Estimated by a model fitted to DFT

R-3c TeO₃ (11-20) with a P6₃/mmc C (0001) overlayer was studied in ML-r2SCAN+rVV10 (remark: this method failed a lab check: work of separation), where its work of separation equals 0.52 J/m².
Within ML-r2SCAN+rVV10, P-62m Pd2Ge(11-21) on Pm-3m TaIr3(111) is found to have a work of separation of 3.73 J/m².
Within ML-r2SCAN+rVV10, Tl(0001) on BN(0001) (layered boron nitride structure) (remark: this method failed its lab check) is found to have a work of separation of 0.36 J/m².
P-31m SrSb₂O₆ (11-20) with a P-3m1 SrMg₂N₂ (0001) overlayer was studied in ML-r2SCAN+rVV10, where its work of separation equals 1.46 J/m².